# Learned estimates of DFT results for known or invented materials

As1 Ba1 (#189) by ML-r²SCAN+rVV10 -> F_vib including zero-point energy at 1000 K -515 meV/atom
Hf4GaAsN2 (P-6m2) by ML-r2SCAN -> absorptive part ε2 of the complex permittivity for 633 nm light 20
Ga12Si8Bi25 (P4/mmm) by ML-r²SCAN+rVV10 -> abs. cross section per particle volume (small sphere in water, 400–700 nm) 9 μm²/μm³
Cu1 Ni6 Rh1 S12 (#65) by ML-r2SCAN -> visible light transmission (VLT) through a 10 nm film 28 %
Bi2NiSnO6 (P21/c) by ML-r²SCAN+rVV10 -> width of the largest phonon bandgap 16 1/cm
Bi2 Br1 Gd1 O4 (#123) by ML-r2SCAN -> electron effective mass along c 0.5 m₀
YRu8 (I4/mmm) by ML-r2SCAN -> ρλ product along the least favorable axis 13 ×10⁻¹⁶ Ω m²
Ba2 O11 Se1 Sn1 Ti3 (#139) by ML-r²SCAN+U -> predicted volumetric deformation potential of the energy gap -1.6 eV
Al8 Mn1 Ni3 Pd3 Pt8 Sc6 (#225) by ML-r2SCAN -> magnetic energy difference ΔE = E_other − EFM (lowest-energy other order) 0 meV per magnetic atom
Mo1 O5 Zn2 (#5) by ML-r2SCAN -> μ_0M_s 0.00 T
NbN(10-10) (P-6m2)/KNdTe2(10-14) (R-3m), coincidence cell 2 by ML-r²SCAN+rVV10 -> interfacial dipole energy 1.1 eV
Ca2 Ir1 O6 Zn1 (#146) by ML-r²SCAN+U -> phonon band centre 327 1/cm